Surrogate-model predictions

Crystal & Space group & Case & Method & Remark & Result \\
\hline
HfZrO4 & Pc & In on Hf's site next to Sr on Hf's site, an ordered alloy & estimated hybrid DFT (HSE06) & shallow levels aren't counted & (0/-1) CTL above the VBM 0.84 eV \\
tungstenite (WS$_2$) & P6$_3$/mmc, hexagonal & defect pair of a strontium atom occupying a tungsten lattice site and an antimony atom occupying a tungsten lattice site ($\mathrm{Sr_{W}}$–$\mathrm{Sb_{W}}$) & ML-predicted hybrid DFT (HSE06) & - & binding energy of the complex (isolated defects minus complex) for Fermi energy at the conduction band edge -0.93 eV \\
rhombohedral LaAlO3 & R-3c & W on La's site next to interstitial Co & ML-estimated hybrid DFT (HSE06) & - & binding energy of the complex (isolated defects minus complex) for $\mathrm{W_{La}}^{+2}$ + $\mathrm{Co_{i}}^{+1}$ → ($\mathrm{W_{La}}$–$\mathrm{Co_{i}}$)$^{+3}$ 0.57 eV \\
α-quartz SiO$_2$ & P3$_2$21, trigonal & defect pair of a sodium atom occupying a silicon lattice site and a bromine atom occupying an oxygen lattice site ($\mathrm{Na_{Si}}$–$\mathrm{Br_{O}}$) & ML-hybrid DFT (HSE06) & shallow levels aren't counted & (0/-1) CTL above the VBM 3.23 eV \\